formula  space group  theory  resistivity times mean free path [×10⁻¹⁶ Ω m²]
MgSc2Ir4Rh5  #166  ML-DFT (r2SCAN)  10.5
Ag2AlSnTe4  #82  ML-r2SCAN+rVV10  62.3
HfNi6Nb  #38  ML-DFT (r2SCAN)  16.3
YSc7Ti8Co8  #115  ML-DFT (r2SCAN)  23.6